V_S migration in KNd2CuS4 [Cmcm] (ion charge: -2, path: the easiest) was studied in ML-HSE06 on a learned potential's paths, where its migration barrier equals 1.2 eV.
Na_i migration in NaSc3Br8 [R-3m] (path: the easiest) was studied in ML-r²SCAN+rVV10 on a learned potential's paths, where its migration barrier equals 0.4 eV.
Within ML-r²SCAN on a learned potential's paths, V_O migration in CaB2O4 [I422] (ion charge: -2, path: the easiest) is found to have a migration barrier of 0.7 eV.
Within ML-r²SCAN on a learned potential's paths, Na_i migration in NaSr2Pd [C2/m] (path: the easiest) is found to have a migration barrier of 0.2 eV.